Estimated by a model fitted to DFT

1. B1 MgO, defect pair of B on the Mg site and the Fe interstitial: surrogate hybrid DFT (HSE06) Eb for B_Mg (q = +1) + Fe_i (q = 0) ⇌ (B_Mg-Fe_i) (q = +1) (> 0 is attractive) 1.81 eV
2. monoclinic InGaZnO4 (space group P2/m), defect pair of Fe on the Ga site and Y on the Zn site, ordered alloy phase: ML-hybrid DFT (HSE06) Eb for Fe_Ga (q = 0) + Y_Zn (q = +1) ⇌ (Fe_Ga-Y_Zn) (q = +1) (> 0 is attractive) 0.1 eV
3. beta-Ga2O3 (space group C2/m), defect pair of I on the O site and interstitial O: ML-estimated hybrid DFT (HSE06) Eb for neutral defects (> 0 is attractive) 1.63 eV
4. 2H-MoS2 (space group P63/mmc), B on Mo's site next to Si on Mo's site: ML-estimated hybrid DFT (HSE06) Eb for B_Mo (q = -1) + Si_Mo (q = -1) ⇌ (B_Mo-Si_Mo) (q = -2) (> 0 is attractive) 0.32 eV
5. zinc blende InP, defect pair of As on the In site and Zn on the In site: estimated hybrid DFT (HSE06) Eb for neutral defects (> 0 is attractive) 1.24 eV
6. zinc-blende SiGe (space group F-43m), H on Si's site next to interstitial vanadium (V, which isn't a vacancy), an ordered alloy: estimated hybrid DFT (HSE06) Eb for EF at midgap (> 0 is attractive) 2.28 eV
7. bixbyite In2O3 (space group Ia-3), defect pair of F on the O site and the Cu interstitial: surrogate hybrid DFT (HSE06) Eb for EF at midgap (> 0 is attractive) -0.44 eV
8. rhombohedral LaAlO3, defect pair of N on the O site and Nb on the La site: ML-estimated hybrid DFT (HSE06) Eb for neutral defects (> 0 is attractive) 2.7 eV
9. monoclinic ZrO2, defect pair of Fe on the Zr site and Sc on the Zr site: ML-hybrid DFT (HSE06) Eb for Fe_Zr (q = +1) + Sc_Zr (q = +1) ⇌ (Fe_Zr-Sc_Zr) (q = +2) (> 0 is attractive) 0.24 eV
10. diamond (C), defect pair of substitutional Ca and substitutional S: ML-predicted hybrid DFT (HSE06) Eb for Ca_C (q = -1) + S_C (q = +2) ⇌ (Ca_C-S_C) (q = +1) (> 0 is attractive) 4.53 eV
11. orthorhombic HfO2 (space group Pca21), defect pair of Sr on the Hf site and the Mn interstitial: surrogate hybrid DFT (HSE06) Eb for neutral defects (> 0 is attractive) 5.29 eV
12. monoclinic HfZrO4 (space group Pc), defect pair of Ti on the Zr site and the Cr interstitial, ordered alloy phase: ML-estimated hybrid DFT (HSE06) Eb for Ti_Zr (q = 0) + Cr_i (q = +4) ⇌ (Ti_Zr-Cr_i) (q = +4) (> 0 is attractive) 0.78 eV
13. wurtzite GaN (space group P63mc), P on N's site next to interstitial vanadium (V, which isn't a vacancy): ML-predicted hybrid DFT (HSE06) Eb for P_N (q = 0) + vanadium_i (q = 0) ⇌ (P_N-vanadium_i) (q = 0) (> 0 is attractive) 0.41 eV
14. 4H-SiC, defect pair of P on the Si site and Te on the C site: estimated hybrid DFT (HSE06) Eb for EF at midgap (> 0 is attractive) -0.8 eV
15. alpha-Al2O3, defect pair of Mg on the Al site and the Ni interstitial: ML-predicted hybrid DFT (HSE06) Eb for Mg_Al (q = -1) + Ni_i (q = +1) ⇌ (Mg_Al-Ni_i) (q = 0) (> 0 is attractive) 0.66 eV
16. 2H-WSe2 (space group P63/mmc), defect pair of F on the Se site and Ti on the W site: ML-hybrid DFT (HSE06) Eb for neutral defects (> 0 is attractive) 1.92 eV
17. rutile SnO2 (space group P42/mnm), defect pair of Zn on the Sn site and the Li interstitial: ML-predicted hybrid DFT (HSE06) Eb for Zn_Sn (q = -2) + Li_i (q = +1) ⇌ (Zn_Sn-Li_i) (q = -1) (> 0 is attractive) 1.45 eV
18. cubic BN (space group F-43m), defect pair of Ca on the B site and the O interstitial: surrogate hybrid DFT (HSE06) Eb for Ca_B (q = 0) + O_i (q = 0) ⇌ (Ca_B-O_i) (q = 0) (> 0 is attractive) 1.38 eV
19. diamond-cubic Ge, defect pair of substitutional As and the Mn interstitial: ML-hybrid DFT (HSE06) Eb for As_Ge (q = +1) + Mn_i (q = 0) ⇌ (As_Ge-Mn_i) (q = +1) (> 0 is attractive) 0.14 eV
20. tetragonal GeO2, defect pair of Be on the Ge site and S on the O site: surrogate hybrid DFT (HSE06) Eb for Be_Ge (q = 0) + S_O (q = 0) ⇌ (Be_Ge-S_O) (q = 0) (> 0 is attractive) 2.66 eV
21. CuAu-I ordered InGaAs2 (space group P-4m2), defect pair of Mo on the Ga site and the Be interstitial, ordered alloy phase: estimated hybrid DFT (HSE06) Eb for Mo_Ga (q = 0) + Be_i (q = +2) + e⁻ ⇌ (Mo_Ga-Be_i) (q = +1) (> 0 is attractive) 0.46 eV
22. zinc blende AlAs (space group F-43m), defect pair of C on the Al site and the Cr interstitial: estimated hybrid DFT (HSE06) Eb for C_Al (q = -1) + Cr_i (q = 0) ⇌ (C_Al-Cr_i) (q = -1) (> 0 is attractive) 1.32 eV
23. cubic Sc2O3 (space group Ia-3), Al on Sc's site next to Mn on Sc's site: ML-predicted hybrid DFT (HSE06) Eb for Al_Sc (q = 0) + Mn_Sc (q = -2) ⇌ (Al_Sc-Mn_Sc) (q = -2) (> 0 is attractive) 0.23 eV
24. alpha-quartz SiO2 (space group P3221), Ca on Si's site next to interstitial F: surrogate hybrid DFT (HSE06) Eb for Ca_Si (q = +1) + F_i (q = 0) ⇌ (Ca_Si-F_i) (q = +1) (> 0 is attractive) 2.17 eV